Neural-network predictions for materials that may not exist

Formula  Method  VBO (film relative to the substrate) [eV]
Pna21 MgSiN2(100) on P4/nmm LaOCl(001)  ML-r²SCAN+rVV10 with HSE06 band edges  1.58
I41/amd TiO2(101) on Fm-3m MgS(100)  ML-r²SCAN+rVV10 with HSE06 band edges  -2.39